Within ML-HSE06 + spin-orbit coupling, InAlP (In content 75%)/In<sub>0.1875</sub>Al<sub>0.8125</sub>As<sub>0.5</sub>P<sub>0.5</sub>, coherently strained to (001)-oriented InP (remark: this method failed a lab check) is found to have an electron barrier from the first layer into the second of -0.07 eV.
Within ML-HSE06 + spin-orbit coupling, GaN/Mg<sub>0.1875</sub>Cd<sub>0.1875</sub>Zn<sub>0.625</sub>O, coherently strained to (10−10)-oriented GaN (remark: this method failed a lab check) is found to have an electron barrier from the first layer into the second of -0.54 eV.
Within ML-HSE06 + spin-orbit coupling, AlP/GaAsSb (Sb content 12.5%), coherently strained to (001)-oriented GaAs (remark: this method failed a lab check) is found to have an electron barrier from the first layer into the second of 0.32 eV.
Within ML-HSE06 + spin-orbit coupling, CdSe/ZnMgTe (Zn content 31.25%), coherently strained to (110)-oriented GaAs (remark: this method failed a lab check) is found to have an electron barrier from the first layer into the second of 0.98 eV.
Within ML-HSE06 + spin-orbit coupling, AlGaAs (Al content 62.5%)/InP, coherently strained to (110)-oriented InAs (remark: this method failed a lab check) is found to have an electron barrier from the first layer into the second of -0.26 eV.
GaAsSb (Sb content 50%)/InAlAs (In content 87.5%), coherently strained to (001)-oriented GaAs was studied in ML-HSE06 + spin-orbit coupling (remark: this method failed a lab check), where its electron barrier from the first layer into the second equals -0.60 eV.
Within ML-HSE06 + spin-orbit coupling, SiGe (Ge content 12.5%)/SiGe (Ge content 18.75%), coherently strained to (110)-oriented Ge (remark: this method failed a lab check) is found to have an electron barrier from the first layer into the second of 0.04 eV.
InPSb (Sb content 37.5%)/ZnTe, coherently strained to (001)-oriented GaSb was studied in ML-HSE06 + spin-orbit coupling (remark: this method failed a lab check), where its electron barrier from the first layer into the second equals 1.14 eV.